Estimated by a model fitted to DFT

ML-estimated HSE06 gives the Be_i-Ni_i pair in HfO2 (space group Pca21) (remark: shallow levels aren't counted) an energy of the +4/+3 transition above the valence band top of 2.12 eV.